Machine-learning estimates, not calculations

Crystal & Functional & Remark & Work of separation per unit area [J/m2] \\
\hline
FePd(001)/δ-NbN(100) interface & surrogate r2SCAN+rVV10 & - & 3.86 \\
Ni$_{3}$Sn$_{4}$(100)/Er$_{2}$O$_{2}$Se(0001) interface & surrogate r2SCAN+rVV10 & this method failed a lab check: work of separation & 1.22 \\
cubic SmRh(110) on a cubic Cs2PtCl6(110) substrate & surrogate r2SCAN+rVV10 & this method failed a lab check: work of separation & 1.54 \\
HoTl(111)/bcc W(110) interface & surrogate r2SCAN+rVV10 & - & 3.13 \\
Pnma NiGe(101) on P6/mmm YCu5(11-21) & surrogate r2SCAN+rVV10 & - & 2.94 \\
Im-3m Cr(100) on Pm-3m PdCu3(100) & surrogate r2SCAN+rVV10 & - & 3.22 \\
I4/mmm TiGa3(112) on P-3m1 Ta2C(10-10) & surrogate r2SCAN+rVV10 & - & 4.3 \\
MoGe$_{2}$(001)/KYS$_{2}$(0001) interface & surrogate r2SCAN+rVV10 & this method failed a lab check: work of separation & 0.47 \\